# Properties predicted by machine learning for real and hypothetical materials

| Crystal | Symmetry | Theory | Estimated electronic band gap [eV] |
|---|---|---|---|
| PbBi<sub>6</sub>O<sub>12</sub> | P1 | ML-HSE06 | 1.82 |
| Mn<sub>3</sub>MoSe<sub>6</sub> | R-3 | ML-HSE06 | 0.00 |
| Mg<sub>2</sub>Zn<sub>5</sub>Sn<sub>2</sub>Se<sub>9</sub>S<sub>2</sub> | P-1 | ML-evGW0 | 2.63 |
| ZrHf7O16 | Immm | ML-HSE06 | 5.57 |
| HfPdSn | F-43m | ML-GW (G0W0@r²SCAN) | 0.64 |
| Ca4La3CoPb7O24 | R3 | ML-HSE06 | 2.26 |
| SrAu<sub>4</sub>Sn | C2/m | ML-HSE06 | 0.00 |
| HgMo4S8 | Cmc21 | ML-HSE06 | 1.35 |
| Zn2GeON2 | Cmc21 | ML-HSE06+D3 | 2.83 |
| K<sub>4</sub>NaNp<sub>3</sub>O<sub>12</sub> | Im-3m | ML-HSE06 | 3.00 |
| Ca<sub>6</sub>La<sub>5</sub>InAl<sub>18</sub>O<sub>6</sub>S<sub>36</sub> | P1 | ML-HSE06 | 3.63 |
| La<sub>4</sub>ZnGeO | Cmcm | ML-HSE06 | 0.00 |